Rough figures, taken from calculations and perturbed at random

approximate r2SCAN gives Ga on Mg moving with a neighbouring V_Mg in the -1 charge state in rock-salt MgO a migration enthalpy (in all three dimensions) of 2.33 eV.
approximate r2SCAN gives P atom at an interstitial site, q = +5 in La2O3 (P-3m1) (hexagonal) (remark: The lowest form's or the saddle's largest moves, in the smaller cell and then in HSE06, add up to over 0.8 Å, so HSE06's value is less sure) a migration barrier (within the (0 0 1) plane) of 2.58 eV.
approximate r2SCAN predicts that the +2 state of interstitial Co in ZnO (P63mc) (wurtzite, unpaired electrons: 3) has a migration barrier (within the (0 0 1) plane) of 0.75 eV.
approximate HSE06 gives Ni(i)(0) in SiC (F-43m) (3C) an activation energy for migration (in all three dimensions) of 2.42 eV.
approximate r2SCAN gives vacancy-mediated Sc diffusion in ZnS (F-43m) (zinc-blende, on Zn's site, paired with a vacancy of Zn, charge -1) a kinetic barrier to long-range diffusion (in all three dimensions) of 1.01 eV.
approximate HSE06 gives beryllium migration by the interstitial mechanism in SiO2 (P3221) (α-quartz, charge +2) a migration barrier (along [0 0 1]) of 0.18 eV.
approximate r2SCAN predicts that In interstitial in charge state +1 in bixbyite Y2O3 has a rate-limiting migration barrier (in all three dimensions) of 1.03 eV.
approximate r2SCAN gives the As_N-V_N pair in the +1 charge state in BN (hexagonal) a kinetic barrier to long-range diffusion (within the (0 0 1) plane) of 5.1 eV.
approximate HSE06 gives B(i)^+3 in polar orthorhombic HfO2 a diffusion barrier (along [0 0 1]) of 0.55 eV.
approximate HSE06 gives the W interstitial in the +3 charge state in GeO2 (P42/mnm) (rutile, unpaired electrons: 1) a long-range migration barrier (along [0 0 1]) of 2.21 eV.